Read every value below as a machine-learned estimate of what the stated method would give, not as a calculation or measurement. Some random noise has been added.

Within the ML-HSE06 approximation, the pairing energy (isolated neutral defects minus neutral pair, positive if bound) for the first-neighbour pair formed by C at a site normally held by Ge and a single vanadium interstitial in germanium takes the value 1.8 eV.
This section concerns the Cl interstitial at the Si(111) face beneath a layer of ZrGe (remark: an idealized interface), whose interface segregation energy (referenced to the dopant inside the semiconductor, negative if the best interface site attracts it) in ML-r2SCAN is -1.8 eV.
For the binding energy (cost of moving the two defects far apart, all species neutral) for a defect pair in SiGe with Ga substituting for Si next to the Sn_Si substitutional defect, the ML-HSE06 value is 0.58 eV.
The ML-HSE06 binding energy for Bi at a site normally held by O and Te at a site normally held by O side by side in Y2O3 (remark: all defects neutral) is about 0.82 eV.
Next is Pt(111) on ZrO2(210) (polar orthorhombic hafnia structure) with 8.6e14 atoms/cm² of O between them (remark: not checked against measurements), where ML-r2SCAN puts the relaxed work of separation at 0.68 J/m2.
As for the MgTeV cluster in germanium, the vacancy-dopant cluster binding energy (amount by which the neutral cluster lies below all its isolated neutral parts) with ML-HSE06 comes out at 4.42 eV.
If ML-HSE06 is used for the nearest-neighbour configuration of Ta at an interstitial site and one Pt atom in place of a host Si atom in SiGe, ordered as zinc blende (the real alloy is random), the resulting pair stabilization energy (energy saved by combining two neutral defects into a neutral complex) is about 1.66 eV.
Next is SiGe, ordered as zinc blende (the real alloy is random) containing Cr substituting for Si and Mg on the Ge sublattice as nearest neighbours, where ML-HSE06 puts the association energy (energy released on pairing, with all species neutral) at 1.3 eV.
In the ML-HSE06 description of a cluster of two Sb and one P substituted next to a vacancy in Ge (Fd-3m) (remark: all defects neutral), the cumulative binding energy is 4.5 eV.
Result for the first-neighbour pair formed by Sb occupying one O site and the Cu_Ti substitutional defect in TiO2 (I41/amd), ML-HSE06 level, neutral-state binding energy: 4.59 eV.
The ML-HSE06 value of the complex binding energy (sum of the two neutral formation energies minus that of the neutral pair) for Te substituting for O adjacent to the Nb interstitial in La2O3 is about 0.50 eV.
The predicted defect-pair binding energy (all species neutral, positive for attraction) for the nearest-neighbour configuration of Zr occupying one Ga site and a vacant Ga site in GaP (F-43m), using ML-HSE06, is 2.2 eV.
Checked the ML-HSE06 pair binding energy (neutral charge states, negative if unbound) for the first-neighbour pair formed by the Ag-on-Ge substitution and Sr on the Si sublattice in SiGe, ordered as zinc blende (the real alloy is random) and got 1.8 eV.
Using ML-r2SCAN+rVV10, we find that the film-substrate work of separation (including relaxation, with the impurity remaining on the surface where it is more stable) for Ag(111) in contact with HfO2(001) (baddeleyite structure) across an interface containing 6.3 atoms/nm² of O (remark: this method failed a lab check: a work of adhesion's change between two substrates) is 1.4 J/m².
